{"compound": "film of HfH2 (112) on RuGa2 (010)", "method": "ML-r2SCAN+rVV10 with HSE06 band edges", "remark": "this method failed a lab check", "electron barrier [eV]": 0.8}
{"compound": "film of ScAs (100) on WSe2 (0001)", "method": "ML-r2SCAN+rVV10 with HSE06 band edges", "remark": "this method failed a lab check", "electron barrier [eV]": 0.6}
{"compound": "Pm-3m TbZn(111) on P42/mnm ZnF2(100)", "method": "ML-r2SCAN+rVV10 with HSE06 band edges", "remark": "this method failed a lab check; 4f levels left out", "electron barrier [eV]": 0.6}
{"compound": "film of Ti3Se4 (10-10) on AlSb (100), lattice match 4", "method": "ML-r2SCAN+rVV10 with HSE06 band edges", "remark": "this method failed a lab check", "electron barrier [eV]": 1.0}
{"compound": "film of Zr (10-11) on Zr2S3 (10-1) [P21/c]", "method": "ML-r2SCAN+rVV10 with HSE06 band edges", "remark": "this method failed a lab check", "electron barrier [eV]": 0.2}
{"compound": "film of CoSi (111) on Sr2PI (0001) [R-3m]", "method": "ML-r2SCAN+rVV10 with HSE06 band edges", "remark": "this method failed a lab check", "electron barrier [eV]": 1.3}
{"compound": "film of Rh (110) on rhombohedral Ga2O3 (0001)", "method": "ML-r2SCAN+rVV10 with HSE06 band edges", "remark": "this method failed a lab check", "electron barrier [eV]": 1.5}
{"compound": "Pnma HfSi(001) on I-42d AgGaS2(101)", "method": "ML-r2SCAN+rVV10 with HSE06 band edges", "remark": "this method failed a lab check", "electron barrier [eV]": 0.8}